Estimated by a model fitted to DFT

According to ML-estimated r2SCAN+rVV10, B2 TiRe(111) on top of cubic ZrB12(111) has a work of separation (WoS) of 5.61 J/m2.
According to ML-estimated r2SCAN+rVV10, Pd(001) on B-ended HfB2(0001) (aluminium diboride structure) (remark: this method has passed no lab check, and failed one on pairs that react) has an interfacial cleavage energy of 4.59 J/m2.
According to ML-estimated r2SCAN+rVV10, P-3m1 SrMg2N2(10-11) on P-3m1 Ge2As2Te5(0001) has a work of separation (WoS) of 0.54 J/m2.
According to ML-estimated r2SCAN+rVV10, Cmmm Nb5B6(010) on P4/nmm ZrS(001) has a work of separation (WoS) of 2.55 J/m2.
At the ML-estimated r2SCAN+rVV10 level, tetragonal CrO2(110) on top of fcc Au(110) shows a work of separation (WoS) of 1.34 J/m2.
At the ML-estimated r2SCAN+rVV10 level, bcc Na(110) on top of tetragonal Hf3Si2(100) shows a work of separation (WoS) of 1.17 J/m2.
According to ML-estimated r2SCAN+rVV10, CuZn(110) bonded to HfSi2(101) (remark: this method has passed no lab check, and failed one on pairs that react) has an interfacial cleavage energy of 2.47 J/m2.
At the ML-estimated r2SCAN+rVV10 level, cubic BaO(100) on top of tetragonal ZnGa2Te4(100) shows a work of separation (WoS) of 0.32 J/m2.
According to ML-estimated r2SCAN+rVV10, tetragonal FeNi(100) on top of cubic Ir3Ge7(110) has a work of separation (WoS) of 3.22 J/m2.
According to ML-estimated r2SCAN+rVV10, cubic ZrRu(100) on top of hexagonal Hf(10-10) has a work of separation (WoS) of 5.33 J/m2.
At the ML-estimated r2SCAN+rVV10 level, hexagonal V2AlC(0001) on top of trigonal Sc2C(0001) shows a work of separation (WoS) of 3.5 J/m2.
According to ML-estimated r2SCAN+rVV10, P63/mmc LiO(11-20) on Fm-3m ThO2(110) has a work of separation (WoS) of 1.48 J/m2.
According to ML-estimated r2SCAN+rVV10, rock-salt KH(100) on top of perovskite YScO3(001) has a work of separation (WoS) of 0.64 J/m2.
At the ML-estimated r2SCAN+rVV10 level, Au(111) bonded to Ti-terminated Ti5Si3(10−11) (remark: this method has passed no lab check, and failed one on pairs that react) shows an interfacial cleavage energy of 3.2 J/m2.
At the ML-estimated r2SCAN+rVV10 level, P-6m2 ZrTe(10-10) on P-62m TaN(10-10) shows a work of separation (WoS) of 1.65 J/m2.
At the ML-estimated r2SCAN+rVV10 level, hexagonal Ta2GaC(0001) on top of hexagonal CdS(0001)A (remark: this method failed a lab check: work of separation) shows a work of separation (WoS) of 2.77 J/m2.
According to ML-estimated r2SCAN+rVV10, hexagonal Hf(0001) on top of hexagonal MoTe2(0001) (remark: this method failed a lab check: work of separation) has a work of separation (WoS) of 1.62 J/m2.
According to ML-estimated r2SCAN+rVV10, Pnma GeSe(100) on P63/mmc BaAgSb(10-12) has a work of separation (WoS) of 0.73 J/m2.
At the ML-estimated r2SCAN+rVV10 level, Pm-3m KMgH3(100) on P4/nmm LaCuOS(001) shows a work of separation (WoS) of 0.98 J/m2.
At the ML-estimated r2SCAN+rVV10 level, rhombohedral LaAlO3(01-12) on top of cubic MgS(100) shows a work of separation (WoS) of 1.12 J/m2.
At the ML-estimated r2SCAN+rVV10 level, I4/mmm Gd2BiO2(101) on Pbcn W2C(101) shows a work of separation (WoS) of 2.82 J/m2.
At the ML-estimated r2SCAN+rVV10 level, body-centered tetragonal In(101) on top of monoclinic Ta2O5(100) (remark: this method failed a lab check: work of separation) shows a work of separation (WoS) of 0.56 J/m2.
According to ML-estimated r2SCAN+rVV10, tetragonal Ir3Si(101) on top of β-TeO3(01-12) (remark: this method failed a lab check: work of separation) has a work of separation (WoS) of 3.15 J/m2.
At the ML-estimated r2SCAN+rVV10 level, cubic Ba3SnO(100) on top of η′-Cu6Sn5(001) shows a work of separation (WoS) of 1.78 J/m2.